Estimated by a model fitted to DFT

crystal, theory, remark, interfacial work of separation [J/m^2]
P63/mmc Ta2GaC(0001) on Pm-3m SrTiO3(100), ML-predicted r2SCAN+rVV10, this method failed a lab check: work of separation, 3.03
Cu(110)/SnSb2Te4(0001) stack, ML-predicted r2SCAN+rVV10, this method failed a lab check: work of separation, 1.21